Rough figures, taken from calculations and perturbed at random.

This section concerns InAs0.375P0.625/In0.9375Ga0.0625As0.1875P0.8125 on GaAs0.3125Sb0.6875(110), whose hole barrier from InAs₀.₃₇₅P₀.₆₂₅ into In₀.₉₃₇₅Ga₀.₀₆₂₅As₀.₁₈₇₅P₀.₈₁₂₅ in approximate HSE06 with spin–orbit coupling is -0.2 eV.
Approximate HSE06 with spin–orbit coupling puts the hole barrier from In₀.₆₂₅Al₀.₃₇₅As₀.₈₇₅Sb₀.₁₂₅ into InP for the In₀.₆₂₅Al₀.₃₇₅As₀.₈₇₅Sb₀.₁₂₅–InP heterointerface, strained to InP (001) at about 0.3 eV.
Evaluating the hole barrier from In₀.₈₁₂₅Ga₀.₁₈₇₅P into Al₀.₁₈₇₅Ga₀.₈₁₂₅As₀.₂₅P₀.₇₅ for In0.8125Ga0.1875P/Al0.1875Ga0.8125As0.25P0.75 on GaAs(110) with approximate HSE06 with spin–orbit coupling gives -0.01 eV.
We report the approximate dielectric-dependent hybrid with spin–orbit coupling hole barrier from β-Al₁.₂₅Ga₀.₇₅O₃ into β-Al₁.₅In₀.₂₅Ga₀.₂₅O₃ for β-Al1.25Ga0.75O3/β-Al1.5In0.25Ga0.25O3 on β-Al1.5In0.25Ga0.25O3(001) (remark: this method failed a lab check: barrier for holes) as 0.12 eV.
Here the hole barrier from In₀.₃₇₅Al₀.₂₅Ga₀.₃₇₅As into In₀.₇₅Ga₀.₂₅As₀.₂₅P₀.₇₅ for the In₀.₃₇₅Al₀.₂₅Ga₀.₃₇₅As–In₀.₇₅Ga₀.₂₅As₀.₂₅P₀.₇₅ heterointerface, strained to InP (110) is given by approximate HSE06 with spin–orbit coupling as about 0.23 eV.
For the hole barrier from AlN into Al₀.₆₈₇₅Ga₀.₃₁₂₅N for the AlN–AlₓGa₁₋ₓN (x = 0.6875) heterointerface, strained to AlN (10−10) (remark: this method failed a lab check: barrier for holes), the approximate HSE06 with spin–orbit coupling value is about -0.2 eV.
